Surrogate-model predictions

* monoclinic HfO2 (No. 14), copper interstitial complexed with a carbon-on-hafnium substitution: ML-estimated HSE06 binding energy (positive if they attract) (between neutral defects) 2.96 eV
* β-Si3N4 (No. 176), carbon-on-nitrogen substitution complexed with a beryllium-on-silicon substitution: ML-HSE06 (remark: shallow levels aren't counted) transition level below conduction band (-1/-2) 2.83 eV